Machine-learning estimates, not calculations

[ML-predicted HSE06] polar orthorhombic HfO2, interstitial Cr atom in the first coordination shell of a single N atom replacing O: binding energy of the +5 complex = -0.17 eV